Rough figures, taken from calculations and perturbed at random

| formula | symmetry | case | method | remark | result |
|---|---|---|---|---|---|
| wurtzite AlN | - | S on N's site next to S on N's site | approximate HSE06 | - | 0/-1 charge-state transition energy above the VBM 5.56 eV |
| fluorite CaF2 | - | complex of a vacancy on the Ca sublattice and a single Ca vacancy at nearest-neighbour separation | approximate HSE06 | the host may rearrange around v_Ca–v_Ca(-1); the host may rearrange around v_Ca–v_Ca(-2) | ε(-1/-2) above the valence band maximum 1.91 eV |
| HfZrO4 | Pc | La substituting for Zr adjacent to substitutional Mg on the Hf site, an ordered alloy | approximate HSE06 | the host may rearrange around La_Zr–Mg_Hf(-1) | (-1/-3) level measured from the valence band maximum 1.99 eV |
| bulk hexagonal BN | - | interstitially diffusing Be with charge +2 | approximate r2SCAN | - | migration energy (within the (0 0 1) plane) 0.55 eV |
| wurtzite GaN | P63mc | In on the Ga sublattice and the Ca-on-Ga substitution on neighbouring sites | approximate HSE06 | - | binding energy when E_F lies at mid-gap -0.31 eV |
| ferroelectric orthorhombic HfO2 | - | N_O-Sr_Hf complex | approximate HSE06 | the host may rearrange around N_O–Sr_Hf(+5); N_O–Sr_Hf(+5) may not be converged; the host may rearrange around N_O(+5); N_O(+5) may not be converged | energy gain upon N_O(+5) + Sr_Hf(0) → N_O–Sr_Hf(+5) 1.54 eV |
| zinc-blende GaAs | - | complex of substitutional Ga on the As sublattice and In in place of one Ga atom | approximate HSE06 | - | 0/-1 ionization level above the VBM 0.68 eV |
| diamond | - | single S atom replacing C and Sn occupying one C site side by side | approximate HSE06 | - | binding energy for S_C(+1) + Sn_C(0) → S_C–Sn_C(+1) -1.08 eV |